According to ML-r²SCAN + SOC, In5AsP4 (P21) has a r2SCAN band gap with spin-orbit coupling of 0.8 eV.
At the ML-r²SCAN + SOC level, AgGeSbSe3 (P21/m) shows a r2SCAN band gap with spin-orbit coupling of 0.6 eV.
According to ML-r²SCAN + SOC, Zn2AsP3 (Pm) has a r2SCAN band gap with spin-orbit coupling of 1.1 eV.
At the ML-r²SCAN + SOC level, Cs6Ti4Zn3Ge2O18 (Cc) shows a r2SCAN band gap with spin-orbit coupling of 4.3 eV.
At the ML-r²SCAN + SOC level, Li3Ba3Y5O12 (Pm) shows a r2SCAN band gap with spin-orbit coupling of 3.7 eV.
At the ML-r²SCAN + SOC level, MgAgYTe3 (C2/m) shows a r2SCAN band gap with spin-orbit coupling of 0.6 eV.
At the ML-r²SCAN + SOC level, YMn2H6 (F-43m) shows a r2SCAN band gap with spin-orbit coupling of 0.8 eV.
At the ML-r²SCAN + SOC level, C3H11ClNOAs (P-1) shows a r2SCAN band gap with spin-orbit coupling of 4.7 eV.